Machine-learning estimates, not calculations

ML-estimated HSE run on 4H-silicon carbide, pair made of arsenic replacing carbon and arsenic replacing silicon finished: binding energy for neutral pair from neutral constituents (energy released on pairing) = 0.47 eV
ML-HSE run on m-hafnium oxide, pair made of iodine replacing oxygen and niobium replacing hafnium (remark: shallow levels aren't counted) finished: charge-state transition level (+/0) referenced to the VBM = 3.97 eV
estimated r²SCAN run on corundum alumina, As_i diffusion, singly positive finished: migration barrier = 2.28 eV